Estimates for ideal, clean interfaces

We ran ML-predicted r²SCAN+rVV10 on tetragonal Nb3Si2(111) on an orthorhombic BeSiN2(100) substrate (remark: this method failed a lab check: work of separation) and found that its work of separation is 3.08 J/m².